# Values estimated by a neural network for possibly hypothetical materials (not simulated directly)

Formula  Space group  System  Theory  Remark  Result
In0.3125Al0.6875As/In0.4375Al0.5625P0.625Sb0.375 on InP(001)  -  -  ML-HSE06+SOC  this method failed a lab check  valence band offset (In0.3125Al0.6875As relative to In0.4375Al0.5625P0.625Sb0.375) -0.30 eV
SnCdAg2S4  I-42m, No. 121  -  ML-DFT-r2SCAN  -  hole effective mass 0.87 mₑ
RbCsSeO3  P-3m1, No. 164  -  ML-DFT-r2SCAN  -  hole effective mass 4.9 mₑ
ScNi2 contact on diamond (001)  -  -  ML-r2SCAN with HSE06 band edges  this method failed a lab check  n-type Schottky barrier height 4.03 eV
MnTe6O13  R-3, No. 148  tellurium interstitial migration, ion charge: 3, path: the easiest  ML-HSE06 on a learned potential's paths  -  migration energy barrier 0.88 eV
NbPd3 contact on Si (001)  -  -  ML-DFT-r2SCAN  -  interfacial energy -0.11 J m-2
(10-14) Bi3In surface  R-3m, No. 166  -  ML-r2SCAN+rVV10  -  work function Φ 4.09 eV
Ni3K2Te4  Fddd, No. 70  -  ML-r2SCAN+rVV10  -  direction-averaged phonon thermal conductivity of the isotopically pure crystal at 300 K from the Boltzmann transport equation with r2SCAN 0.84 W/(m·K)
V4CoLiO8  R-3m, No. 166  -  ML-DFT-r2SCAN  -  modulus of elasticity in shear 68 GPa
amorphous Hf0.6Y0.4O1.8 gate dielectric on 4H-SiC  -  -  ML-r2SCAN with hybrid band edges  a learned potential made the glass; this method failed a lab check  ΔEc (Hf0.6Y0.4O1.8 minus 4H-SiC) 0.59 eV
VLiRb2S4  Fddd, No. 70  -  an ML model of an optimally tuned hybrid with spin-orbit coupling  -  predicted bandgap 3.63 eV
GaSiP3  Pnma, No. 62  carbon at the phosphorus position  ML-DFT-HSE06  further charges may be stable  (0/-) level relative to the valence band maximum 0.04 eV
AlLa2Se5  C2, No. 5  -  ML-r2SCAN+rVV10  -  predicted bandgap 0.55 eV
ordered SnAlSe1.5S0.5  C2, No. 5  -  ML-GW (G0W0@r2SCAN)  -  predicted bandgap 1.76 eV
Lu3Zn on amorphous Al2O3, with 4.5 interfacial O atoms per nm²  -  -  ML-DFT-r2SCAN  a learned potential made the glass; this method failed a lab check  gate electrode EWF 3.32 eV
CrO2 (100)/AlSb (110) junction  -  -  ML-r2SCAN+rVV10  this method failed a lab check  work of separation (WoS) 2.06 J m-2
(001) SnSc2Sb2Te2Se surface  P4/nmm, No. 129  -  ML-r2SCAN+rVV10  -  work function Φ 4.60 eV
(21-34) SnBeF6 surface  R-3, No. 148  from the bulk band edges  ML-DFT-HSE06  -  VBM depth below vacuum 12.06 eV
(2-1-16) Ga6La12C surface  R-3, No. 148  -  ML-DFT-r2SCAN  -  γ_surf 0.82 J m-2
(100) RuMg2Sc3 surface  P4/mmm, No. 123  -  ML-DFT-r2SCAN  -  γ_surf 1.34 J m-2
a-InGeTeS (atomic ratio In:Ge:Te:S = 13:41:39:7)  -  -  ML-r2SCAN+rVV10  a learned potential made the glass  E 33.8 GPa
BiAg2Na4P  Amm2, No. 38  -  ML-DFT-r2SCAN  -  hole effective mass 0.55 mₑ
Ag9BS6  P1, No. 1  -  ML-r2SCAN+rVV10  -  hole effective mass 1.61 mₑ
a-Si22.4Al13.1O64.5  -  -  ML-DFT-HSE06  a learned potential made the glass  predicted band gap (tail states included) 5.86 eV